{"compound": "β-Ga2O3(010) contacted by BaSi", "method": "ML-r2SCAN with HSE06 band edges", "remark": "this method failed a lab check", "Schottky barrier height for electrons [eV]": 0.14}
{"compound": "GaSb(110) contacted by Ti4P3", "method": "ML-r2SCAN with HSE06 band edges", "remark": "this method failed a lab check", "Schottky barrier height for electrons [eV]": 0.39}
{"compound": "c-BN(001) contacted by Ti3Pt", "method": "ML-r2SCAN with HSE06 band edges", "remark": "this method failed a lab check", "Schottky barrier height for electrons [eV]": 3.31}
{"compound": "c-BN(110) contacted by Th", "method": "ML-r2SCAN with HSE06 band edges", "remark": "this method failed a lab check", "Schottky barrier height for electrons [eV]": 3.00}
{"compound": "ScNi2 on InAlAs2(110)", "method": "ML-r2SCAN with HSE06 band edges", "remark": "this method failed a lab check", "Schottky barrier height for electrons [eV]": 0.33}
{"compound": "Mo3Ge on Ge(001)", "method": "ML-r2SCAN with HSE06 band edges", "remark": "this method failed a lab check", "Schottky barrier height for electrons [eV]": 0.61}
{"compound": "InP(110) contacted by PdSb", "method": "ML-r2SCAN with HSE06 band edges", "remark": "this method failed a lab check", "Schottky barrier height for electrons [eV]": 0.42}
{"compound": "AlGaAs2(110) contacted by HfNi2Ga", "method": "ML-r2SCAN with HSE06 band edges", "remark": "this method failed a lab check", "Schottky barrier height for electrons [eV]": 0.81}
{"compound": "IrSi on Ge(001)", "method": "ML-r2SCAN with HSE06 band edges", "remark": "this method failed a lab check", "Schottky barrier height for electrons [eV]": 0.63}
{"compound": "α-Ga2O3(0001) contacted by Ni2B", "method": "ML-r2SCAN with HSE06 band edges", "remark": "this method failed a lab check", "Schottky barrier height for electrons [eV]": 0.67}
{"compound": "SiGe(110) contacted by Ru2B3", "method": "ML-r2SCAN with HSE06 band edges", "remark": "this method failed a lab check", "Schottky barrier height for electrons [eV]": 0.64}
{"compound": "4H-SiC(000-1) contacted by ScNi2Ga", "method": "ML-r2SCAN with HSE06 band edges", "remark": "this method failed a lab check", "Schottky barrier height for electrons [eV]": 1.08}
{"compound": "PtAl2 on N-terminated diamond(001)", "method": "ML-r2SCAN with HSE06 band edges", "remark": "this method failed a lab check", "Schottky barrier height for electrons [eV]": 3.37}
{"compound": "AlGaN2(0001) contacted by TiAl", "method": "ML-r2SCAN with HSE06 band edges", "remark": "this method failed a lab check", "Schottky barrier height for electrons [eV]": 1.26}
{"compound": "Si(001) contacted by InBi, with interfacial La", "method": "ML-r2SCAN with HSE06 band edges", "remark": "this method failed a lab check", "Schottky barrier height for electrons [eV]": 0.41}
{"compound": "ZnS(001) contacted by VAu2", "method": "ML-r2SCAN with HSE06 band edges", "remark": "this method failed a lab check", "Schottky barrier height for electrons [eV]": 1.37}
{"compound": "diamond(001) contacted by Cu2As", "method": "ML-r2SCAN with HSE06 band edges", "remark": "this method failed a lab check", "Schottky barrier height for electrons [eV]": 4.45}
{"compound": "GaAs(110) contacted by PtSb", "method": "ML-r2SCAN with HSE06 band edges", "remark": "this method failed a lab check", "Schottky barrier height for electrons [eV]": 0.77}
{"compound": "Si(001) contacted by AuSn, with interfacial Ge", "method": "ML-r2SCAN with HSE06 band edges", "remark": "this method failed a lab check", "Schottky barrier height for electrons [eV]": 0.60}
{"compound": "Ti3Au on GaN(0001)", "method": "ML-r2SCAN with HSE06 band edges", "remark": "this method failed a lab check", "Schottky barrier height for electrons [eV]": 0.53}
{"compound": "ScPd2Ga on c-BN(001)", "method": "ML-r2SCAN with HSE06 band edges", "remark": "this method failed a lab check", "Schottky barrier height for electrons [eV]": 3.11}
{"compound": "ScGa2 on GaSb(110)", "method": "ML-r2SCAN with HSE06 band edges", "remark": "this method failed a lab check", "Schottky barrier height for electrons [eV]": 0.27}
{"compound": "FeSn on Ge(001)", "method": "ML-r2SCAN with HSE06 band edges", "remark": "this method failed a lab check", "Schottky barrier height for electrons [eV]": 0.56}
{"compound": "Ti5Sn3 on Si(001), with segregated C", "method": "ML-r2SCAN with HSE06 band edges", "remark": "this method failed a lab check", "Schottky barrier height for electrons [eV]": 0.37}
{"compound": "In2AsP(001) contacted by Ni5Ga3", "method": "ML-r2SCAN with HSE06 band edges", "remark": "this method failed a lab check", "Schottky barrier height for electrons [eV]": 0.03}
{"compound": "6H-SiC(000-1) contacted by AuGa", "method": "ML-r2SCAN with HSE06 band edges", "remark": "this method failed a lab check", "Schottky barrier height for electrons [eV]": 2.07}
{"compound": "AlSb(001) contacted by Pd2Ge", "method": "ML-r2SCAN with HSE06 band edges", "remark": "this method failed a lab check", "Schottky barrier height for electrons [eV]": 0.96}
{"compound": "GaN(10-10) contacted by NiGe", "method": "ML-r2SCAN with HSE06 band edges", "remark": "this method failed a lab check", "Schottky barrier height for electrons [eV]": 1.05}
{"compound": "AlN(000-1) contacted by RuGa", "method": "ML-r2SCAN with HSE06 band edges", "remark": "this method failed a lab check", "Schottky barrier height for electrons [eV]": 3.19}
{"compound": "O-terminated diamond(001) contacted by CaSi", "method": "ML-r2SCAN with HSE06 band edges", "remark": "this method failed a lab check", "Schottky barrier height for electrons [eV]": 3.26}
{"compound": "β-Ga2O3(100) contacted by EuSi2", "method": "ML-r2SCAN with HSE06 band edges", "remark": "this method failed a lab check", "Schottky barrier height for electrons [eV]": 0.06}
{"compound": "Nb on O-terminated diamond(111)", "method": "ML-r2SCAN with HSE06 band edges", "remark": "this method failed a lab check", "Schottky barrier height for electrons [eV]": 3.69}